Task: estimate the ML-r2SCAN result for LiBH₄(110) in P4₂/nmc (from the bulk band edges).
Answer: ionization potential 7.85 eV

Task: estimate the ML-r2SCAN result for HfThSi₂O₈(100) in I4̄m2 (from the bulk band edges).
Answer: ionization potential 7.84 eV

Q: What does ML-r2SCAN give for AgAs₂(001) in P2₁/c (from the bulk band edges)?
A: The ionization potential is 4.68 eV.

Task: estimate the ML-r²SCAN+rVV10 result for SnK₂Br₆(111) in P4/mnc (from the bulk band edges).
Answer: ionization potential 6.88 eV

Task: estimate the ML-HSE06 result for V₂FeLiO₇(111̄) in Cc (from the bulk band edges).
Answer: ionization potential 9.19 eV

Q: What does ML-r2SCAN give for the (001) surface of Cd2MnO4 in P4322 (from the bulk band edges)?
A: The ionization potential is 5.70 eV.

Q: What does ML-r2SCAN give for VTlO₃(010) in Cm (from the bulk band edges)?
A: The ionization potential is 6.81 eV.

Task: estimate the ML-r2SCAN result for the (100) surface of BaBe(CN2)2 in Pbca (from the bulk band edges).
Answer: ionization potential 5.14 eV

Q: What does ML-r2SCAN give for C₈H₃BrO₄Zn(100) in P2₁/c (from the bulk band edges)?
A: The ionization potential is 6.52 eV.

Task: estimate the ML-r2SCAN result for the (001) surface of Sb4MgO8 in P-1 (from the bulk band edges).
Answer: ionization potential 5.41 eV

Q: What does ML-HSE06 give for SrPoO₃(101̄) in P2₁/m (from the bulk band edges)?
A: The ionization potential is 5.39 eV.

Q: What does ML-HSE06 give for Nb₂V₂Ba₂O₁₁(110) in P4₂/mnm (from the bulk band edges)?
A: The ionization potential is 5.69 eV.